{"formula": "2L-CoCuTe₄", "xc": "ML-r²SCAN+rVV10", "remark": "this method failed a lab check", "work of adhesion [J/m^2]": 0.62}
{"formula": "InSiSbAs₂", "sg": "I4/mmm", "xc": "ML-r²SCAN+rVV10, quasi-harmonic to first order", "mean linear thermal expansion coefficient at 300 K from r2SCAN [×10⁻⁶ K⁻¹]": 9}
{"formula": "Li₂SiTe₃", "sg": "Cmc2₁", "xc": "ML-r²SCAN+rVV10", "average LTC at 300 K excluding isotope scattering, from r2SCAN Boltzmann transport calculations [W m-1 K-1]": 2.2}
{"formula": "Y₃Re deposited on HfO₂", "xc": "ML-r²SCAN", "remark": "a learned potential made the glass; this method failed a lab check", "eWF [eV]": 3.3}
{"formula": "Tb₂CuGe₂", "sg": "P4/mbm", "xc": "ML-r²SCAN", "modulus of rigidity [GPa]": 55}
{"formula": "Pd alloyed with Ti (T = 400 K)", "xc": "ML-r²SCAN", "grain-boundary segregation free energy ΔG_seg [eV]": 0.0}
{"formula": "Bi₂InSbO₇", "sg": "Imma", "case": "T = 300 K", "xc": "ML-r²SCAN", "lattice contribution to thermal conductivity in the isotopically pure limit [W m-1 K-1]": 1.7}
{"formula": "Fd-3m SrPd2(111) on P-4m2 AlInP2(001) [zincblende (100)]", "xc": "ML-r²SCAN+rVV10", "remark": "this method failed a lab check", "interfacial work of separation [J/m^2]": 1.9}